formula & symmetry & system & method & remark & result \\
\hline
AgSiB$_3$O$_7$ & C2, No. 5 & - & ML-r2SCAN meta-GGA & - & hole effective mass 6.8 mₑ \\
Ni4Sn3Te5 & I4/m & - & ML-r2SCAN meta-GGA & - & G-modulus 33.8 GPa \\
NaAlSi$_2$As$_4$ & Pmn2$_1$, No. 31 & - & ML-r2SCAN meta-GGA & - & predicted band gap 0.65 eV \\
film of Ag (001) on orthorhombic perovskite-type NaTaO$_3$ (001) & - & - & ML-r2SCAN+rVV10 & this method failed a lab check & interfacial work of separation 0.63 J/m^2 \\
Ca4ZrAs4 & P42/nmc & at 300 K & ML-r2SCAN+rVV10 & - & lattice thermal conductivity κ$_l$ in the absence of isotopic disorder 2.66 W/mK \\
film of Pd (111) on TiO$_2$ (101) (rutile type) & - & - & ML-r2SCAN+rVV10 with HSE06 band edges & - & n-SBH 0.84 eV \\
MoMn$_2$Cu$_4$ & Immm, No. 71 & - & ML-r2SCAN meta-GGA & - & E$_{form}$ 0.07 eV atom⁻¹ \\
Nb$_2$O$_5$(001) slab & C2/c, No. 15 & from the bulk band edges & ML-HSE06 hybrid DFT & - & VBM depth below vacuum 8.97 eV \\
SrTl (110) (Pm-3m) on a Sb$_2$Se$_3$ (100) (Pnma) substrate & - & - & ML-r2SCAN+rVV10 & this method failed a lab check & interfacial work of separation 1.24 J/m^2 \\
MgAu (110) (Pm-3m) on a SiC (110) (F-43m) substrate, fit 3 & - & - & ML-r2SCAN+rVV10 & this method failed a lab check & interfacial work of separation 2.26 J/m^2 \\
Y$_2$HfRh$_2$ & P4/mbm, No. 127 & - & ML-r2SCAN meta-GGA & - & E$_{form}$ -0.69 eV atom⁻¹ \\
Zn$_2$SnSi$_2$As$_2$Te(113) slab & P-4m2, No. 115 & - & ML-r2SCAN meta-GGA & - & E$_{surf}$ 0.64 J/m^2 \\